Surrogate-model predictions

compound; functional; remark; work of separation [J/m²]
cesium lead fluoride (100) [Pm3̄m] with a titanium aluminide (101) [P4/mmm] overlayer; ML-estimated r²SCAN+rVV10; this method failed a lab check: work of separation; 1.13